Machine-learning estimates, not calculations

HfW₂ (111) (Fd3̄m) on Ir₄Si₅ (001) (P2₁/m) by surrogate r2SCAN+rVV10 => work of separation 4.6 J/m²
zirconium triselenide (001) (P2₁/m) on beryllium selenide (100) (F4̄3m) by surrogate r2SCAN+rVV10 => work of separation 0.29 J/m²
CuAu (101) (P4/mmm) on yttrium monosilicide (010) (Cmcm) by surrogate r2SCAN+rVV10 => work of separation 2.69 J/m²
NdCd (110) (Pm3̄m) on molybdenum dioxide (100) (P4₂/mnm) by surrogate r2SCAN+rVV10 => work of separation 2.37 J/m²
iron platinum (101) (P4/mmm) on samarium (0001) (P6₃/mmc) by surrogate r2SCAN+rVV10 => work of separation 3.35 J/m²
cerium (001) coating on lithium tantalate (112̄0) by surrogate r2SCAN+rVV10 (remark: this method failed a lab check: a work of adhesion's change between two substrates) => work of separation 1.98 J/m²
Y₂BiO₂ (001) (I4/mmm) on zinc monoarsenide (010) (Pbca) by surrogate r2SCAN+rVV10 (remark: this method failed a lab check: work of separation) => work of separation 2.06 J/m²
Cmcm ZrSi2(001) on Fm-3m LaMg3(110) by surrogate r2SCAN+rVV10 => work of separation 2.2 J/m²
Pnma PtSi(101) on R-3m KErTe2(10-14) by surrogate r2SCAN+rVV10 (remark: this method failed a lab check: work of separation) => work of separation 1.03 J/m²
NdCd (110) (Pm3̄m) on Co₂FeAl (100) (Fm3̄m) by surrogate r2SCAN+rVV10 => work of separation 3.18 J/m²
P6/mmm LaGa2(0001) on P63/mmc Tl(0001) by surrogate r2SCAN+rVV10 => work of separation 1.75 J/m²
divanadium carbide (110) (Pbcn) on silica (001) (I4̄2d) by surrogate r2SCAN+rVV10 (remark: this method failed a lab check: work of separation) => work of separation 3.28 J/m²